Estimates for ideal, clean interfaces

P63/mmc Be(10-11) on Im-3m Nb(111) by ML-r2SCAN+rVV10 → work of separation 4 J/m²
P42/mnm ZnSb2O6(100)/P213 OsSi(100) by ML-r2SCAN+rVV10 → work of separation 2.9 J/m²
Fm-3m Pd(110)/Pnma LaLuO3(100) by ML-r2SCAN+rVV10 (remark: this method failed a lab check: work of separation) → work of separation 1.6 J/m²
I4/mmm Rb2HgO2(001)/R-3m KErS2(0001) by ML-r2SCAN+rVV10 → work of separation 0.5 J/m²
Pca21 CoAsS(010)/F-43m LiZnP(110) by ML-r2SCAN+rVV10 → work of separation 0.8 J/m²
Fm-3m Ni(111)/P-3m1 Sc2C(01-11) by ML-r2SCAN+rVV10 → work of separation 3.4 J/m²
C2/m AlNbO4(20-1)/F-43m BP(110) by ML-r2SCAN+rVV10 → work of separation 0.6 J/m²
Y(0001) on SiO2(101) (α-cristobalite structure) by ML-r2SCAN+rVV10 (remark: this method failed a lab check: a work of adhesion's change between two substrates) → work of separation 0.9 J/m²
Pm-3m Sc3InN(100)/Fm-3m TaN(100) by ML-r2SCAN+rVV10 → work of separation 4 J/m²
R-3m PdCoO2(0001)/P63/mmc MoS2(0001) by ML-r2SCAN+rVV10 (remark: this method failed a lab check: work of separation) → work of separation 2.4 J/m²
Fd-3m LuRh2(110) on P21/m ZrS3(001) by ML-r2SCAN+rVV10 (remark: this method failed a lab check: work of separation) → work of separation 2.1 J/m²
R-3m PdCoO2(0001)/P63/mmc Na3As(10-10) by ML-r2SCAN+rVV10 (remark: this method failed a lab check: work of separation) → work of separation 2.1 J/m²
Fm-3m Pd(111)/Fm-3m Li2O(111) by ML-r2SCAN+rVV10 (remark: this method failed a lab check: work of separation) → work of separation 0.8 J/m²
Im-3m Cr(100)/P63/mmc VP(10-10) by ML-r2SCAN+rVV10 → work of separation 3.5 J/m²
P-31m Ta2N(0001)/R-3m Ba3Nb2O8(0001) by ML-r2SCAN+rVV10 (remark: this method failed a lab check: work of separation) → work of separation 0.7 J/m²
Fd-3m MgAl2O4(100)/Pm-3m ScF3(100) by ML-r2SCAN+rVV10 → work of separation 2.7 J/m²
Im-3m Na(110)/R-3m NaInSe2(10-14) by ML-r2SCAN+rVV10 (remark: this method failed a lab check: work of separation) → work of separation 0.8 J/m²
Im-3m Mo(100) on P63/mmc WSe2(0001) by ML-r2SCAN+rVV10 (remark: this method failed a lab check: work of separation) → work of separation 1.3 J/m²
Pm-3m ScAl3(100)/Pn-3m SiC2N4(100) by ML-r2SCAN+rVV10 (remark: this method failed a lab check: work of separation) → work of separation 1.9 J/m²
Pm-3n Nb3Ge(100)/Cmcm TiSi2(010) by ML-r2SCAN+rVV10 → work of separation 4 J/m²
Fm-3m Ir(100) on Im-3m V(100) by ML-r2SCAN+rVV10 → work of separation 6.4 J/m²
Im-3m K(110)/P63/mmc LiO(0001) by ML-r2SCAN+rVV10 (remark: this method failed a lab check: work of separation) → work of separation 0.7 J/m²
P-62m CaAgP(10-10)/P21/c GeS2(001) by ML-r2SCAN+rVV10 → work of separation 0.7 J/m²
Pnma SrGd2O4(001) on R3m GeTe(11-20) by ML-r2SCAN+rVV10 → work of separation 0.6 J/m²